Surrogate-model predictions

wurtzite zinc oxide [P6<sub>3</sub>mc, hexagonal], As<sub>O</sub>–Mn<sub>Zn</sub> center | ML-predicted HSE06 | E<sub>b</sub> (isolated defects minus complex) for As<sub>O</sub><sup>•</sup> + Mn<sub>Zn</sub><sup>••</sup> → (As<sub>O</sub>-Mn<sub>Zn</sub>)<sup>•••</sup> 0.74 eV
baddeleyite-type hafnium oxide, C<sub>Hf</sub>–Re<sub>Hf</sub> center | surrogate HSE06 | E<sub>b</sub> (isolated defects minus complex) for C<sub>Hf</sub>′′ + Re<sub>Hf</sub>′ → (C<sub>Hf</sub>-Re<sub>Hf</sub>)′′′ 0.95 eV
boron nitride [F-43m, cubic], In<sub>B</sub>–Va<sub>N</sub> center | estimated HSE06 | E<sub>b</sub> (isolated defects minus complex) for In<sub>B</sub><sup>×</sup> + Va<sub>N</sub><sup>×</sup> → (In<sub>B</sub>-Va<sub>N</sub>)<sup>×</sup> 3.83 eV
disilicon dinitride oxide [Cmc2<sub>1</sub>, orthorhombic], Se<sub>O</sub>–N<sub>i</sub> center | ML-HSE06 | E<sub>b</sub> (isolated defects minus complex) for Se<sub>O</sub><sup>×</sup> + N<sub>i</sub><sup>•</sup> → (Se<sub>O</sub>-N<sub>i</sub>)<sup>•</sup> 1.24 eV
zinc-blende AlAs [F-43m], interstitial Na next to interstitial Na | surrogate HSE06 | E<sub>b</sub> (isolated defects minus complex) for Fermi level in the middle of the gap -0.3 eV
wurtzite aluminum nitride [P6<sub>3</sub>mc, hexagonal], Mn<sub>Al</sub>–W<sub>Al</sub> center | ML-predicted HSE06 | E<sub>b</sub> (isolated defects minus complex) for neutral pair from neutral constituents 2.45 eV
hexagonal gallium nitride, As<sub>N</sub>–Co<sub>i</sub> center | estimated HSE06 | E<sub>b</sub> (isolated defects minus complex) for As<sub>N</sub><sup>×</sup> + Co<sub>i</sub><sup>••</sup> → (As<sub>N</sub>-Co<sub>i</sub>)<sup>••</sup> 0.28 eV
ZB indium phosphide, Cl<sub>P</sub>–Sb<sub>In</sub> center | ML-predicted HSE06 | E<sub>b</sub> (isolated defects minus complex) for Fermi level in the middle of the gap -0.05 eV
beta-silicon carbide, Sc<sub>Si</sub>–Te<sub>C</sub> center | ML-predicted HSE06 | E<sub>b</sub> (isolated defects minus complex) for Sc<sub>Si</sub>′ + Te<sub>C</sub><sup>••</sup> → (Sc<sub>Si</sub>-Te<sub>C</sub>)<sup>•</sup> 1.39 eV
cubic Sc2O3 [Ia-3], vacancy of O next to interstitial Na | ML-predicted HSE06 | E<sub>b</sub> (isolated defects minus complex) for Va<sub>O</sub><sup>•</sup> + Na<sub>i</sub><sup>•</sup> → (Va<sub>O</sub>-Na<sub>i</sub>)<sup>••</sup> -0.13 eV
ZnTe [F-43m], Br on Te's site next to P on Te's site | estimated HSE06 | E<sub>b</sub> (isolated defects minus complex) for Fermi level in the middle of the gap 0.4 eV
baddeleyite (zirconia), Be<sub>Zr</sub>–P<sub>O</sub> center | estimated HSE06 | E<sub>b</sub> (isolated defects minus complex) for Be<sub>Zr</sub><sup>×</sup> + P<sub>O</sub><sup>•••••</sup> → (Be<sub>Zr</sub>-P<sub>O</sub>)<sup>•••••</sup> 5.42 eV
diamond-cubic Ge [Fd-3m], vacancy of Ge next to interstitial Na | ML-estimated HSE06 | E<sub>b</sub> (isolated defects minus complex) for Fermi level in the middle of the gap 1.05 eV
monoclinic gallium oxide, F<sub>i</sub>–Ga<sub>i</sub> center | ML-HSE06 | E<sub>b</sub> (isolated defects minus complex) for F<sub>i</sub>′ + Ga<sub>i</sub><sup>•</sup> → (F<sub>i</sub>-Ga<sub>i</sub>)<sup>×</sup> 0.88 eV
2H-WS2 [P63/mmc], Be on W's site next to Mo on W's site | ML-predicted HSE06 | E<sub>b</sub> (isolated defects minus complex) for neutral pair from neutral constituents 0.03 eV
diamond cubic silicon [Fd-3m, cubic], Co<sub>i</sub>–Cr<sub>i</sub> center | ML-HSE06 | E<sub>b</sub> (isolated defects minus complex) for Co<sub>i</sub><sup>×</sup> + Cr<sub>i</sub><sup>•</sup> → (Co<sub>i</sub>-Cr<sub>i</sub>)<sup>•</sup> 0.58 eV
corundum (alumina), Se<sub>O</sub>–N<sub>i</sub> center | ML-predicted HSE06 | E<sub>b</sub> (isolated defects minus complex) for Fermi level at the conduction band minimum 0.03 eV
wurtzite BeO [P63mc], interstitial Fe next to interstitial Fe | surrogate HSE06 | E<sub>b</sub> (isolated defects minus complex) for neutral pair from neutral constituents 0.8 eV
rhombohedral lanthanum aluminate, La<sub>Al</sub>–Na<sub>i</sub> center | surrogate HSE06 | E<sub>b</sub> (isolated defects minus complex) for neutral pair from neutral constituents 0.13 eV
bixbyite indium oxide [Ia-3, cubic], N<sub>O</sub>–P<sub>O</sub> center | ML-predicted HSE06 | E<sub>b</sub> (isolated defects minus complex) for neutral pair from neutral constituents 1.94 eV
ordered Hf<sub>0.5</sub>Zr<sub>0.5</sub>O<sub>2</sub> [Pc, monoclinic], Ta<sub>Zr</sub>–Zn<sub>Zr</sub> center, an ordered alloy | surrogate HSE06 | E<sub>b</sub> (isolated defects minus complex) for Ta<sub>Zr</sub><sup>•</sup> + Zn<sub>Zr</sub>′′ → (Ta<sub>Zr</sub>-Zn<sub>Zr</sub>)′ 0.52 eV
zinc-blende cadmium telluride, I<sub>Te</sub>–Mn<sub>i</sub> center | surrogate HSE06 | E<sub>b</sub> (isolated defects minus complex) for I<sub>Te</sub><sup>•</sup> + Mn<sub>i</sub><sup>•</sup> → (I<sub>Te</sub>-Mn<sub>i</sub>)<sup>••</sup> -0.15 eV
α-quartz germanium dioxide, Fe<sub>Ge</sub>–K<sub>i</sub> center | ML-estimated HSE06 | E<sub>b</sub> (isolated defects minus complex) for Fe<sub>Ge</sub>′ + K<sub>i</sub><sup>•</sup> → (Fe<sub>Ge</sub>-K<sub>i</sub>)<sup>×</sup> 1.09 eV
2H-molybdenum disulfide [P6<sub>3</sub>/mmc, hexagonal], C<sub>S</sub>–Li<sub>Mo</sub> center | ML-estimated HSE06 | E<sub>b</sub> (isolated defects minus complex) for Fermi level at the conduction band minimum -0.35 eV
cuprous oxide [Pn-3m, cubic], C<sub>i</sub>–C<sub>i</sub> center | ML-HSE06 | E<sub>b</sub> (isolated defects minus complex) for neutral pair from neutral constituents 3.27 eV
zinc-blende GaAs [F-43m], N on As's site next to interstitial Mn | ML-HSE06 | E<sub>b</sub> (isolated defects minus complex) for N<sub>As</sub><sup>×</sup> + Mn<sub>i</sub><sup>×</sup> → (N<sub>As</sub>-Mn<sub>i</sub>)<sup>×</sup> 0.35 eV
α-tin monoxide [P4/nmm, tetragonal], Al<sub>Sn</sub>–La<sub>Sn</sub> center | ML-estimated HSE06 | E<sub>b</sub> (isolated defects minus complex) for neutral pair from neutral constituents 0.75 eV
cubic gallium phosphide, Be<sub>Ga</sub>–Be<sub>Ga</sub> center | ML-predicted HSE06 | E<sub>b</sub> (isolated defects minus complex) for neutral pair from neutral constituents -0.4 eV
IGZO [P2/m, monoclinic], Nb<sub>Ga</sub>–Sn<sub>In</sub> center, an ordered alloy | ML-estimated HSE06 | E<sub>b</sub> (isolated defects minus complex) for Fermi level in the middle of the gap -0.52 eV
α-quartz silica, Na<sub>i</sub>–Na<sub>i</sub> center | surrogate HSE06 | E<sub>b</sub> (isolated defects minus complex) for neutral pair from neutral constituents 3.46 eV
sphalerite (zinc sulfide), W<sub>Zn</sub>–Zr<sub>Zn</sub> center | surrogate HSE06 | E<sub>b</sub> (isolated defects minus complex) for W<sub>Zn</sub><sup>••</sup> + Zr<sub>Zn</sub><sup>••</sup> → (W<sub>Zn</sub>-Zr<sub>Zn</sub>)<sup>••••</sup> -1.46 eV
rutile tin dioxide [P4<sub>2</sub>/mnm, tetragonal], Be<sub>Sn</sub>–Zn<sub>Sn</sub> center | ML-estimated HSE06 | E<sub>b</sub> (isolated defects minus complex) for neutral pair from neutral constituents 1.62 eV